Estimated by a model fitted to DFT

We ran surrogate r²SCAN+rVV10 on a molybdenum(100)/CuAu(101) stack and found that its interfacial work of separation is 3.42 J m-2.
We ran surrogate r²SCAN+rVV10 on the aluminum(001)/B-ended scandium diboride (11−21) (aluminium diboride structure) interface (remark: this method has passed no lab check, and failed one on pairs that react) and found that its interfacial work of separation is 2.95 J m-2.
We ran surrogate r²SCAN+rVV10 on a tungsten diselenide (0001)/lanthanum borate (011) stack and found that its interfacial work of separation is 0.41 J m-2.
We ran surrogate r²SCAN+rVV10 on a TiW(100) [bcc (100)]/rhombohedral lanthanum aluminate (11-20) stack (remark: this method failed a lab check: work of separation) and found that its interfacial work of separation is 2.04 J m-2.
When the antimony(0001)/vanadium carbide (110) (rock salt structure) interface is calculated with surrogate r²SCAN+rVV10 (remark: this method has passed no lab check, and failed one on pairs that react), the interfacial work of separation is 1.48 J m-2.
We ran surrogate r²SCAN+rVV10 on a thallium(10-11)/palladium monogermanide (111) stack and found that its interfacial work of separation is 1.68 J m-2.
We ran surrogate r²SCAN+rVV10 on a HoHg(110)/polar orthorhombic zirconia(110) stack (remark: this method failed a lab check: work of separation) and found that its interfacial work of separation is 2.56 J m-2.
When a zirconium dihydride (101)/tetragonal yttrium disilicide (001) stack is calculated with surrogate r²SCAN+rVV10, the interfacial work of separation is 2.05 J m-2.
We ran surrogate r²SCAN+rVV10 on a Ni2In3(10-10)/TbHg(110) stack and found that its interfacial work of separation is 2.36 J m-2.
When an YGe3(010)/aluminum(111) stack is calculated with surrogate r²SCAN+rVV10, the interfacial work of separation is 1.91 J m-2.
When a scandium monogermanide (111)/NdPt2(110) stack is calculated with surrogate r²SCAN+rVV10, the interfacial work of separation is 2.82 J m-2.
When Fd-3m LuIr2(111) on I4/m Nb5Se4(110) is calculated with surrogate r²SCAN+rVV10, the interfacial work of separation is 2.45 J m-2.
When a LaRh2(110)/FeNi(100) stack is calculated with surrogate r²SCAN+rVV10, the interfacial work of separation is 3.57 J m-2.
We ran surrogate r²SCAN+rVV10 on a ditungsten carbide (010)/tantalum hemicarbide (0001) stack and found that its interfacial work of separation is 5.68 J m-2.
When a CoPt(101)/Nb5N6(10-12) stack is calculated with surrogate r²SCAN+rVV10, the interfacial work of separation is 2.29 J m-2.
When a tetragonal germanium dioxide (110)/Rb2P3(111) stack is calculated with surrogate r²SCAN+rVV10, the interfacial work of separation is 0.87 J m-2.
We ran surrogate r²SCAN+rVV10 on Pm-3m YZn(100) on Fd-3m NdPt2(110) and found that its interfacial work of separation is 3.53 J m-2.
When P42/mnm MoO2(101) on F-43m BeTe(110) is calculated with surrogate r²SCAN+rVV10 (remark: this method failed a lab check: work of separation), the interfacial work of separation is 0.93 J m-2.
We ran surrogate r²SCAN+rVV10 on I4/mmm Bi2O2Te(101) on P-3m1 Pr2O3(0001) and found that its interfacial work of separation is 0.65 J m-2.
We ran surrogate r²SCAN+rVV10 on I4/mmm Li2CN2(101) on P4/nmm CaHCl(001) and found that its interfacial work of separation is 0.23 J m-2.
When a molybdenum diphosphide (010)/Pt2Si3(0001) stack is calculated with surrogate r²SCAN+rVV10, the interfacial work of separation is 1.65 J m-2.
When a β-Co(111)/bismuth dioxide (111) stack is calculated with surrogate r²SCAN+rVV10 (remark: this method failed a lab check: work of separation), the interfacial work of separation is 3.81 J m-2.
We ran surrogate r²SCAN+rVV10 on a rhodium(111)/yttrium oxyorthogermanate (110) stack (remark: this method failed a lab check: work of separation) and found that its interfacial work of separation is 1.7 J m-2.
We ran surrogate r²SCAN+rVV10 on a cubic lanthanum(111)/platinum(100) stack and found that its interfacial work of separation is 4.85 J m-2.
We ran surrogate r²SCAN+rVV10 on a thorium mononitride (111)/tantalum hemicarbide (10-10) stack and found that its interfacial work of separation is 4.47 J m-2.
We ran surrogate r²SCAN+rVV10 on Fd-3m HfW2(110) on Fm-3m Ir2P(110) and found that its interfacial work of separation is 5.72 J m-2.
When a nickel monoaluminide (110)/barium fluoride (110) stack is calculated with surrogate r²SCAN+rVV10 (remark: this method failed a lab check: work of separation), the interfacial work of separation is 0.47 J m-2.
When a CuMnAs(100)/titanium nitride (100) stack is calculated with surrogate r²SCAN+rVV10, the interfacial work of separation is 1.66 J m-2.
When a terbium arsenide (100)/Co2MnGe(100) stack is calculated with surrogate r²SCAN+rVV10, the interfacial work of separation is 3.05 J m-2.
We ran surrogate r²SCAN+rVV10 on the platinum(001)/titanium monoboride (210) (FeB structure) interface (remark: this method has passed no lab check, and failed one on pairs that react) and found that its interfacial work of separation is 5.36 J m-2.
When a Cu3Sn(001)/V3B2(110) stack is calculated with surrogate r²SCAN+rVV10, the interfacial work of separation is 3.64 J m-2.
We ran surrogate r²SCAN+rVV10 on P-6m2 WC(11-20) on Fm-3m Au(100) and found that its interfacial work of separation is 3.44 J m-2.